Estimates for ideal, clean interfaces

ML-r2SCAN+rVV10 gives C49 ZrSi2 (001) deposited on orthorhombic P2O5 (100) (remark: this method failed a lab check: work of separation) an interface separation energy of 0.37 J/m^2. ML-r2SCAN+rVV10 predicts that Pm-3n V3Sb(100) on P42/mnm TaO2(100) has an interface separation energy of 2.48 J/m^2. ML-r2SCAN+rVV10 gives Fe2P-type Pd2Si (0001) deposited on α-Ti3AlC2 (0001) an interface separation energy of 4.15 J/m^2. ML-r2SCAN+rVV10 predicts that orthorhombic Hf3AlN (021) deposited on cubic HfRu (110) has an interface separation energy of 4.18 J/m^2.